Machine-learning estimates, not calculations

Calculations on a single C atom replacing Si adjacent to interstitial C in beta-Si3N4 with surrogate HSE06 yield a fixed-charge binding energy for C_Si(0) + C_i(+2) → C_Si–C_i(+2) of 3.23 eV.
With ML-HSE06, we obtain for B on the In sublattice paired with a single Ti atom replacing In at nearest-neighbour distance in zinc-blende InP a binding energy of the complex formed via B_In(0) + Ti_In(0) → B_In–Ti_In(0) of -0.02 eV.
Calculations on Pd in place of one Si atom paired with an extra, interstitial Na atom in silicon with surrogate HSE06 yield a stabilization energy of the pair in Pd_Si(0) + Na_i(+1) → Pd_Si–Na_i(+1) of 0.24 eV.
Calculations on Cl migration by the interstitial mechanism in Y2O3 [Ia-3] (bixbyite, charge +1) with ML-estimated HSE06 yield a diffusion barrier of 1.75 eV.
With ML-estimated HSE06, we obtain for the nearest-neighbour pair of one P atom in place of a host Ge atom and an interstitial C atom in Ge-I a binding energy associated with P_Ge(+1) + C_i(0) → P_Ge–C_i(+1) of 0.57 eV.
Calculations on the P_Si-Ni_i pair in 4H-SiC with ML-HSE06 (remark: shallow levels aren't counted) yield a CBM-referenced depth of ε(+2/+1) of 2.69 eV.
Calculations on the Ga_Si-Sn_Si complex in quartz (SiO2) [P3221] with estimated HSE06 yield a binding energy in the neutral charge state of 0.15 eV.
Calculations on a V_Ga vacancy paired with a sodium interstitial in zinc-blende GaP with ML-HSE06 yield a binding energy (positive if they attract) (v_Ga(0) + Na_i(+1) → v_Ga–Na_i(+1)) of 0.37 eV.
Calculations on interstitial P atoms carrying total charge +1 in ZnSe [F-43m] (zinc-blende) with ML-HSE06 yield a diffusion barrier of 0.79 eV.
Calculations on a nearest-neighbor pair of interstitial iron and aluminum at a germanium site in zinc-blende SiGe [F-43m] (an ordered alloy) with surrogate HSE06 (remark: shallow levels aren't counted) yield an energy of the +1/0 transition above the valence band top of 0.04 eV.
With surrogate HSE06, we obtain for the B-on-C substitution as a nearest neighbour of substitutional Si on the C site in diamond (remark: shallow levels aren't counted) a +1/0 thermodynamic level below the CBM of 5.01 eV.
With surrogate HSE06, we obtain for one Mg atom in place of a host Ga atom adjacent to one Mn atom in place of a host Ga atom in zinc-blende GaAs a binding energy (positive if they attract) (Fermi level at the valence band's top) of 0.31 eV.